Predictions of a model fitted to DFT:

formula; space group; functional; remark; result
La4PdPt; Pmmn; ML-r2SCAN; -; ΔHf -0.71 eV per atom
Zn₃Cr₂Mo₈O₁₇; Pna2₁, no. 33; ML-HSE06; -; predicted band gap Eg 1.90 eV
AgCuZnGeTe₄; Pc, no. 7; ML-HSE06; -; predicted band gap Eg 0.77 eV
Si(111) covered by CaCN₂(011̄2); -; ML-r²SCAN+rVV10; this method failed a lab check; W_sep 1.23 J/m^2